Estimates for ideal, clean interfaces

Fm-3m NdSe(100) on P6/mmm NbAu2(10-10) by estimated r2SCAN+rVV10 → work of separation (WoS) 2.39 J/m2